Machine-learning estimates, not calculations

Fm-3m Pd(100) on P63/mmc Ti3Al(0001) by estimated r2SCAN+rVV10 → W_sep 5.35 J/m^2
rock-salt PaN(100) on top of tetragonal ZrSiS(001) by estimated r2SCAN+rVV10 → W_sep 2.26 J/m^2
perovskite CaSnO3(001) on top of cubic BP(110) by estimated r2SCAN+rVV10 → W_sep 2.72 J/m^2
tetragonal Hf5Te4(110) on top of palmierite-type Sr3V2O8(01-12) by estimated r2SCAN+rVV10 (remark: this method failed a lab check: work of separation) → W_sep 1.07 J/m^2
hexagonal Ti2AlC(0001) on top of kesterite Cu2ZnSnS4(100) by estimated r2SCAN+rVV10 (remark: this method failed a lab check: work of separation) → W_sep 3.28 J/m^2
hexagonal Pm(0001) on top of fcc Al(100) by estimated r2SCAN+rVV10 → W_sep 2.48 J/m^2
orthorhombic SrNbO3(010) on top of tetragonal ScVO4(101) by estimated r2SCAN+rVV10 (remark: this method failed a lab check: work of separation) → W_sep 1.96 J/m^2
cubic LaZn(111) on top of orthorhombic LaGaO3(110) by estimated r2SCAN+rVV10 (remark: this method failed a lab check: work of separation) → W_sep 2.22 J/m^2
rhombohedral LaCuO3(11-20) on top of tetragonal V5Si3(110) by estimated r2SCAN+rVV10 → W_sep 4.81 J/m^2
rhombohedral MoB2(10-11) on top of TiSi2(021) (Cmcm) by estimated r2SCAN+rVV10 → W_sep 3.65 J/m^2
cubic Ir(111) on top of orthorhombic Nb5B6(010) by estimated r2SCAN+rVV10 → W_sep 5.67 J/m^2
cubic Mo3Ge(100) on top of cubic V3Ge(110) by estimated r2SCAN+rVV10 → W_sep 5.41 J/m^2
orthorhombic Cu2GeTe3(010) on top of SiO2(110) (I-42d) by estimated r2SCAN+rVV10 (remark: this method failed a lab check: work of separation) → W_sep 0.53 J/m^2
Fm-3m Pd(100) on Pm-3n Cr3Si(110) by estimated r2SCAN+rVV10 → W_sep 4.84 J/m^2
Ir(111) coating on Si-terminated La2SiO5(010) by estimated r2SCAN+rVV10 (remark: this method failed a lab check: a work of adhesion's change between two substrates) → W_sep 1.07 J/m^2
fcc Rh(111) on top of tetragonal CdZnTe2(100) [zincblende (110)] by estimated r2SCAN+rVV10 (remark: this method failed a lab check: work of separation) → W_sep 1.65 J/m^2
fcc Au(100) on top of cubic TiRu(100) by estimated r2SCAN+rVV10 → W_sep 4.09 J/m^2
P63/mmc AgCoO2(0001) on R-3c GaF3(0001) by estimated r2SCAN+rVV10 → W_sep 1.39 J/m^2
Pd(001) coating on ThO2(111) by estimated r2SCAN+rVV10 (remark: this method failed a lab check: a work of adhesion's change between two substrates) → W_sep 1.37 J/m^2
Cu3Au(111) on TiSi(001) (FeB structure) by estimated r2SCAN+rVV10 (remark: this method has passed no lab check, and failed one on pairs that react) → W_sep 2.83 J/m^2
hexagonal Zr3Al3C5(0001) on top of fluorite-type PtIn2(111) by estimated r2SCAN+rVV10 → W_sep 1.87 J/m^2
F-43m CdSe(110) on I4/mmm Ba2ZrO4(110) by estimated r2SCAN+rVV10 → W_sep 0.63 J/m^2
cubic Pd13Te3(100) on top of cubic YZn(100) by estimated r2SCAN+rVV10 → W_sep 4.16 J/m^2
Cu(001) coating on BaO-terminated BaSnO3(001) by estimated r2SCAN+rVV10 (remark: this method failed a lab check: a work of adhesion's change between two substrates) → W_sep 0.77 J/m^2
P-6m2 TaN(11-20) on Fm-3m Al(111) by estimated r2SCAN+rVV10 → W_sep 3.33 J/m^2
cubic LaPd3(110) on top of tetragonal Mo3B2(201) by estimated r2SCAN+rVV10 → W_sep 3.52 J/m^2
Cd(0001) coating on TaB(111) by estimated r2SCAN+rVV10 (remark: this method has passed no lab check, and failed one on pairs that react) → W_sep 2.08 J/m^2
tetragonal PdHg(110) on top of body-centered tetragonal In(101) by estimated r2SCAN+rVV10 → W_sep 1.76 J/m^2
C15 NdPt2(111) on top of cubic CdF2(110) by estimated r2SCAN+rVV10 (remark: this method failed a lab check: work of separation) → W_sep 2.66 J/m^2
orthorhombic ZrSi(111) on top of tetragonal TaAs(103) by estimated r2SCAN+rVV10 → W_sep 1.99 J/m^2
orthorhombic ZrSi(111) on top of tetragonal Nb4O5(101) by estimated r2SCAN+rVV10 → W_sep 2.48 J/m^2
cubic SrTl(100) on top of cubic ScSb(100) by estimated r2SCAN+rVV10 → W_sep 1.22 J/m^2